Surrogate-model predictions for materials that may not exist:

Calculations on GaPt2Ti2 (C2/c) with ML-r2SCAN yield an estimated band gap of 0.00 eV.
Calculations on a dilute Ag solute in Ta (Im-3m) with ML-r2SCAN yield a heat of solution from its element of 1.00 eV.
Calculations on PuBi2YO8 (C2/m) with ML-r2SCAN yield a static dielectric constant of 33.2.
Calculations on VTbS4 (I41/amd) with ML-r2SCAN yield a hole mass of 1.38 m_e.
Calculations on amorphous Y64Hf28Sc8 oxide with ML-r²SCAN+rVV10 (remark: a learned potential made the glass) yield a density of 6.31 g/cm³.
With ML-r²SCAN+rVV10, we obtain for SnH6Si2OSeF2 (P-1) a hole mass of 2.02 m_e.
Calculations on InRuCo2C (Pmc21) with ML-r2SCAN yield a bulk modulus of 202 GPa.
With ML-r2SCAN, we obtain for Ti71B19Zr10 glass (remark: a learned potential made the glass) a density of 4.80 g/cm³.